Approximate values from a learned model for real and hypothetical materials (not simulated directly):

According to ML-DFT (r2SCAN), LaAlZn10 [Pmmm] has a resistivity × MFP, worst axis of 22 ×10⁻¹⁶ Ω m². At the ML-DFT (r2SCAN) level, Ti2C [Pnma] shows a resistivity × MFP, worst axis of 21 ×10⁻¹⁶ Ω m². At the ML-DFT (r2SCAN) level, In2RuRh2AuO10 [Pnma] shows a resistivity × MFP, worst axis of 181 ×10⁻¹⁶ Ω m². At the ML-DFT (r2SCAN) level, V3Cr3Si6Ni2Bi6 [Pmmm] shows a resistivity × MFP, worst axis of 110 ×10⁻¹⁶ Ω m². At the ML-DFT (r2SCAN) level, BaRhPt6 [P4/mmm] shows a resistivity × MFP, worst axis of 22 ×10⁻¹⁶ Ω m². At the ML-DFT (r2SCAN) level, YRh2P2 [I4/mmm] shows a resistivity × MFP, worst axis of 23 ×10⁻¹⁶ Ω m². According to ML-DFT (r2SCAN), Y5Sn4 [P63/mcm] has a resistivity × MFP, worst axis of 56 ×10⁻¹⁶ Ω m². At the ML-DFT (r2SCAN) level, Ca6Mg2Ag [C2/m] shows a resistivity × MFP, worst axis of 19 ×10⁻¹⁶ Ω m². At the ML-DFT (r2SCAN) level, Sc4C2SbHF [R3m] shows a resistivity × MFP, worst axis of 319 ×10⁻¹⁶ Ω m². According to ML-DFT (r2SCAN), LaMgRhIn3 [Pmma] has a resistivity × MFP, worst axis of 28 ×10⁻¹⁶ Ω m². According to ML-DFT (r2SCAN), CaYMg4Ir2 [Amm2] has a resistivity × MFP, worst axis of 24 ×10⁻¹⁶ Ω m². At the ML-DFT (r2SCAN) level, GaPd9Ge2 [P4/mmm] shows a resistivity × MFP, worst axis of 21 ×10⁻¹⁶ Ω m².